Estimates for ideal, clean interfaces

crystal, theory, remark, interfacial work of separation [J/m2]
Fd-3m PrPt2(100) on Pmc21 AlInN2(100) [wurtzite (11-20)], ML-predicted r2SCAN+rVV10, this method failed a lab check: work of separation, 2.92
P-3m1 Pd3P2S8(0001) on P63/mmc WSe2(0001), ML-predicted r2SCAN+rVV10, -, 0.15
R-3m Cs2O(0001) on R-3m Ba3Nb2O8(0001), ML-predicted r2SCAN+rVV10, -, 0.35
Pm-3m TbHg(100) on C2/c Bi2Ti4O11(100), ML-predicted r2SCAN+rVV10, this method failed a lab check: work of separation, 2.73